Estimates from a network trained on simulations for possibly hypothetical materials (not calculations)

At the ML-r2SCAN level, hexagonal tellurium trioxide in P6_3cm, No. 185 shows an electron mass parallel to the c-axis of 0.35 m₀.
At the ML-r²SCAN+U+rVV10 level, orthorhombic O9 Re2 Ti1 in Cmc2_1, No. 36 shows an electron mass parallel to the c-axis of 2.10 m₀.
According to ML-r2SCAN, tetragonal zinc hydride in P4_2/mnm, No. 136 has an electron mass parallel to the c-axis of 0.38 m₀.
According to ML-r²SCAN+rVV10, orthorhombic Cu1 F3 K2 in Pnma, No. 62 has an electron mass parallel to the c-axis of 0.70 m₀.
According to ML-r²SCAN+rVV10, trigonal Cl6 K1 Te1 Tl1 in P312, No. 149 has an electron mass parallel to the c-axis of 1.18 m₀.
According to ML-r2SCAN, orthorhombic Bi1 Cd1 Li1 O4 in Imma, No. 74 has an electron mass parallel to the c-axis of 0.34 m₀.
According to ML-r²SCAN+rVV10, rhombohedral Ag3 S1 Se3 Ta1 in R3m, No. 160 has an electron mass parallel to the c-axis of 0.92 m₀.
At the ML-r²SCAN+U+rVV10 level, trigonal Br8 Fe2 K1 Na1 in P-3, No. 147 shows an electron mass parallel to the c-axis of 37 m₀.
According to ML-r²SCAN+rVV10, monoclinic Mg12 N3 Sc1 Se10 Te3 in Cc, No. 9 has an electron mass parallel to the c-axis of 1.03 m₀.
At the ML-r2SCAN level, rhombohedral Ca2 Mg1 O12 Te3 in R-3m, No. 166 shows an electron mass parallel to the c-axis of 0.45 m₀.
At the ML-r²SCAN+U level, tetragonal Cd1 Cs2 Mg1 O4 in I-4, No. 82 shows an electron mass parallel to the c-axis of 1.28 m₀.
At the ML-r²SCAN+rVV10 level, SrCa2Bi2 in I4/mmm shows an electron mass parallel to the c-axis of 0.52 m₀.